Machine-learning estimates, not calculations

Task: estimate the surrogate HSE06 result for interstitially diffusing Pt in the +1 charge state in β-Si3N4.
Answer: migration barrier 0.49 eV